Surrogate-model predictions

rhombohedral Ti₂O₃(011̄2) on top of α-MoGe₂(001)
functional: ML-predicted r2SCAN+rVV10
ideal work of separation: 1.9 J m-2

interface between Pd(001) and molybdenum disilicide-structured MoSi₂(101)
functional: ML-predicted r2SCAN+rVV10
remark: this method has passed no lab check, and failed one on pairs that react
ideal work of separation: 4.4 J m-2

P4/mmm TiAl(001) on Pm-3m TbHg(110)
functional: ML-predicted r2SCAN+rVV10
ideal work of separation: 3.1 J m-2

interface between Ce(111) and rock salt-structured NaF(001)
functional: ML-predicted r2SCAN+rVV10
remark: this method failed a lab check: a work of adhesion's change between two substrates
ideal work of separation: 0.5 J m-2

tetragonal Ti₅Se₄(110) on top of orthorhombic Ag₂SiO₃(001)
functional: ML-predicted r2SCAN+rVV10
remark: this method failed a lab check: work of separation
ideal work of separation: 1.4 J m-2

Td-WTe₂(001) on top of cubic PbS(100)
functional: ML-predicted r2SCAN+rVV10
remark: this method failed a lab check: work of separation
ideal work of separation: 0.3 J m-2

monoclinic Sc₂Si₂O₇(010) on top of cubic CdTe(110)
functional: ML-predicted r2SCAN+rVV10
ideal work of separation: 0.6 J m-2

cubic LaMg(100) on top of monoclinic CuAl(101̄)
functional: ML-predicted r2SCAN+rVV10
ideal work of separation: 2.7 J m-2